Estimated by a model fitted to DFT

{"compound": "trigonal GeO2(10-11) grown on CuInTe2(110)", "method": "estimated r2SCAN+rVV10", "work of interfacial separation [J/m^2]": 0.74}
{"compound": "TmN(100) grown on SnO(001)", "method": "estimated r2SCAN+rVV10", "work of interfacial separation [J/m^2]": 0.5}
{"compound": "MgAu(100) grown on Ga(100)", "method": "estimated r2SCAN+rVV10", "work of interfacial separation [J/m^2]": 1.75}
{"compound": "P63/mmc Ti(0001) on P6222 TaGe2(10-10)", "method": "estimated r2SCAN+rVV10", "work of interfacial separation [J/m^2]": 4.33}
{"compound": "WC(11-20) grown on RbTbS2(10-14)", "method": "estimated r2SCAN+rVV10", "remark": "this method failed a lab check: work of separation", "work of interfacial separation [J/m^2]": 1.48}
{"compound": "As2Te3(001) grown on PbS(111)", "method": "estimated r2SCAN+rVV10", "work of interfacial separation [J/m^2]": 0.39}
{"compound": "Pm-3m PrB6(111) on Fm-3m TiC(100)", "method": "estimated r2SCAN+rVV10", "work of interfacial separation [J/m^2]": 1.86}
{"compound": "K(110)/TiO2(100) (rutile structure) interface", "method": "estimated r2SCAN+rVV10", "remark": "this method failed a lab check: a work of adhesion's change between two substrates", "work of separation (WoS) [J/m^2]": 1.06}
{"compound": "Mo3Te4(10-11) grown on Mo2C(111)", "method": "estimated r2SCAN+rVV10", "work of interfacial separation [J/m^2]": 2.32}
{"compound": "Sr(001)/KTaO3(110) (cubic perovskite structure) interface", "method": "estimated r2SCAN+rVV10", "remark": "this method failed a lab check: a work of adhesion's change between two substrates", "work of separation (WoS) [J/m^2]": 1.15}
{"compound": "hexagonal YSi2(10-10) grown on CaF2(110)", "method": "estimated r2SCAN+rVV10", "remark": "this method failed a lab check: work of separation", "work of interfacial separation [J/m^2]": 0.44}
{"compound": "TaP(101) grown on K2S3(110)", "method": "estimated r2SCAN+rVV10", "remark": "this method failed a lab check: work of separation", "work of interfacial separation [J/m^2]": 0.9}
{"compound": "Ca(001)/Sc2Si2O7(110) (thortveitite structure) interface", "method": "estimated r2SCAN+rVV10", "remark": "this method failed a lab check: a work of adhesion's change between two substrates", "work of separation (WoS) [J/m^2]": 0.97}
{"compound": "F-43m AlSb(110) on I4/mmm Ca4As2O(001)", "method": "estimated r2SCAN+rVV10", "work of interfacial separation [J/m^2]": 0.62}
{"compound": "Cr3C2(001) grown on BaZnOS(010)", "method": "estimated r2SCAN+rVV10", "remark": "this method failed a lab check: work of separation", "work of interfacial separation [J/m^2]": 1.35}
{"compound": "Pm-3n Mo3Ge(110) on P63/mmc Co(0001)", "method": "estimated r2SCAN+rVV10", "work of interfacial separation [J/m^2]": 4.22}